formula & space group & system & method & formation energy of a close antisite pair [eV] \\
\hline
As$_{7}$Co$_{8}$Ge$_{7}$U$_{3}$Y$_{3}$ & I$\bar{4}$2m & one germanium and one cobalt atom with their lattice sites swapped, charge: 0 & ML-DFT-r2SCAN & 1.76 \\
CdCr$_{2}$Cu$_{2}$Se$_{6}$ & P$\bar{3}$1m & one chromium and one cadmium atom with their lattice sites swapped, charge: 0 & ML-DFT-r2SCAN & 0.24 \\